Estimated by a model fitted to DFT

{"formula": "cubic hafnium dodecaboride (111)/monoclinic lanthanum disilicate (001)", "xc": "estimated r2SCAN+rVV10", "remark": "this method failed a lab check: work of separation", "W_sep [J/m²]": 1.33}
{"formula": "hexagonal ruthenium(10-11)/rhombohedral PdCoO2(01-15)", "xc": "estimated r2SCAN+rVV10", "W_sep [J/m²]": 3.26}
{"formula": "Cmcm Pd3Te2(010) on P21/c TaON(111)", "xc": "estimated r2SCAN+rVV10", "remark": "this method failed a lab check: work of separation", "W_sep [J/m²]": 1.07}
{"formula": "cubic TiRu(100)/cubic TbHg(110)", "xc": "estimated r2SCAN+rVV10", "W_sep [J/m²]": 3.41}
{"formula": "hexagonal titanium diboride (0001)/rhombohedral RbDyS2(0001)", "xc": "estimated r2SCAN+rVV10", "remark": "this method failed a lab check: work of separation", "W_sep [J/m²]": 0.72}
{"formula": "cubic ZrMo2(100)/silica(001) (P43212)", "xc": "estimated r2SCAN+rVV10", "remark": "this method failed a lab check: work of separation", "W_sep [J/m²]": 3.39}
{"formula": "rhombohedral Pt2Te3(0001)/tetragonal pentatungsten trisilicide (100)", "xc": "estimated r2SCAN+rVV10", "W_sep [J/m²]": 1.2}
{"formula": "D03 LaMg3(110)/columbite calcium metaniobate (010)", "xc": "estimated r2SCAN+rVV10", "remark": "this method failed a lab check: work of separation", "W_sep [J/m²]": 1.48}
{"formula": "rhombohedral nickel subsulfide (10-11)/monoclinic Ni3Sn4(100)", "xc": "estimated r2SCAN+rVV10", "W_sep [J/m²]": 2.14}
{"formula": "pentamolybdenum trisilicide (101) (W5Si3 type)–palladium(001) interface", "xc": "estimated r2SCAN+rVV10", "remark": "this method has passed no lab check, and failed one on pairs that react", "W_sep [J/m²]": 4.3}
{"formula": "orthorhombic dimolybdenum carbide (101)/rhombohedral RbDyO2(0001)", "xc": "estimated r2SCAN+rVV10", "remark": "this method failed a lab check: work of separation", "W_sep [J/m²]": 0.53}
{"formula": "fcc gold(111)/cubic tetrairon nitride (110)", "xc": "estimated r2SCAN+rVV10", "W_sep [J/m²]": 3.18}
{"formula": "oP10-CrB4(101)/D03 LaMg3(100)", "xc": "estimated r2SCAN+rVV10", "W_sep [J/m²]": 3}
{"formula": "Pm-3m HoRh(110) on Fm-3m Ca(111)", "xc": "estimated r2SCAN+rVV10", "W_sep [J/m²]": 1.67}
{"formula": "rhombohedral rubidium iodate (11-20)/rhombohedral BiAlO3(11-20)", "xc": "estimated r2SCAN+rVV10", "W_sep [J/m²]": 0.9}
{"formula": "P-3m1 MgCl2(0001) on P42/mnm MgF2(101)", "xc": "estimated r2SCAN+rVV10", "W_sep [J/m²]": 0.18}
{"formula": "hexagonal technetium(10-10)/hexagonal ruthenium(10-11)", "xc": "estimated r2SCAN+rVV10", "W_sep [J/m²]": 5.65}
{"formula": "tetragonal molybdenum disilicide (101)/titanium disilicide (021) (Cmcm)", "xc": "estimated r2SCAN+rVV10", "W_sep [J/m²]": 2.78}
{"formula": "rhombohedral MgB9N(0001)/ilmenite-type calcium stannate (0001)", "xc": "estimated r2SCAN+rVV10", "W_sep [J/m²]": 0.94}
{"formula": "cubic magnesium sulfide (100)/orthorhombic Sr2In2O5(100)", "xc": "estimated r2SCAN+rVV10", "W_sep [J/m²]": 1.53}
{"formula": "R-3m MgCN2(01-12) on Fdd2 Sr3As4(010)", "xc": "estimated r2SCAN+rVV10", "W_sep [J/m²]": 0.43}
{"formula": "R-3m NaN3(01-12) on Pa-3 FeS2(100)", "xc": "estimated r2SCAN+rVV10", "W_sep [J/m²]": 0.49}
{"formula": "perovskite Ti3AlC(110)/fcc aluminum(100)", "xc": "estimated r2SCAN+rVV10", "W_sep [J/m²]": 3.9}
{"formula": "P6/mmm YGa2(10-11) on R-3m TlBiTe2(0001)", "xc": "estimated r2SCAN+rVV10", "remark": "this method failed a lab check: work of separation", "W_sep [J/m²]": 0.5}
{"formula": "cubic ScPt3(111)/C15 ScNi2(111)", "xc": "estimated r2SCAN+rVV10", "W_sep [J/m²]": 4.09}
{"formula": "cubic dititanium carbide (100)/rock-salt terbium arsenide (100)", "xc": "estimated r2SCAN+rVV10", "W_sep [J/m²]": 2.34}
{"formula": "cubic trivanadium silicide (110)/cubic lanthanum dihydride (110)", "xc": "estimated r2SCAN+rVV10", "W_sep [J/m²]": 2.22}
{"formula": "monoclinic Pt3Si(11-1)/rhombohedral calcium hexafluoroplatinate (11-20)", "xc": "estimated r2SCAN+rVV10", "remark": "this method failed a lab check: work of separation", "W_sep [J/m²]": 0.94}
{"formula": "cubic PtAl(110)/monoclinic titanium trisulfide (001)", "xc": "estimated r2SCAN+rVV10", "remark": "this method failed a lab check: work of separation", "W_sep [J/m²]": 1.1}
{"formula": "I-4 Zr3Te(110) on P-4m2 AlInAs2(100) [zincblende (110)]", "xc": "estimated r2SCAN+rVV10", "remark": "this method failed a lab check: work of separation", "W_sep [J/m²]": 3.09}
{"formula": "magnesium oxide (110) (rock salt type)–barium(110) interface", "xc": "estimated r2SCAN+rVV10", "remark": "this method failed a lab check: a work of adhesion's change between two substrates", "W_sep [J/m²]": 1.43}
{"formula": "hexagonal tungsten carbide (10-10)/tetragonal Nb5Se4(100)", "xc": "estimated r2SCAN+rVV10", "W_sep [J/m²]": 1.27}